Estimates for ideal, clean interfaces

At the estimated r2SCAN+rVV10 level, cubic SrMg(100)/trigonal Ti2O(10-10) shows a work per unit area to separate the interface into two free surfaces of 2.39 J m⁻².

At the estimated r2SCAN+rVV10 level, Pnnm InS(100) on I4/mmm BaO2(001) shows a work per unit area to separate the interface into two free surfaces of 0.33 J m⁻².

At the estimated r2SCAN+rVV10 level, rhombohedral La4Ti3O12(10-14)/orthorhombic AlInN2(100) [wurtzite (11-20)] shows a work per unit area to separate the interface into two free surfaces of 2.15 J m⁻².

At the estimated r2SCAN+rVV10 level, monoclinic Co2Al9(011)/orthorhombic K2PtS2(011) (remark: this method failed a lab check: work of separation) shows a work per unit area to separate the interface into two free surfaces of 0.71 J m⁻².

According to estimated r2SCAN+rVV10, cubic TaC(100)/rock-salt NaI(100) (remark: this method failed a lab check: work of separation) has a work per unit area to separate the interface into two free surfaces of 0.45 J m⁻².

At the estimated r2SCAN+rVV10 level, cubic TaN(100)/cubic V3Sn(100) shows a work per unit area to separate the interface into two free surfaces of 3.29 J m⁻².

According to estimated r2SCAN+rVV10, cubic TiPtGe(110)/cubic BeSe(110) has a work per unit area to separate the interface into two free surfaces of 1.12 J m⁻².

At the estimated r2SCAN+rVV10 level, Fm-3m SrF2(110) on Fm-3m KBr(110) shows a work per unit area to separate the interface into two free surfaces of 0.36 J m⁻².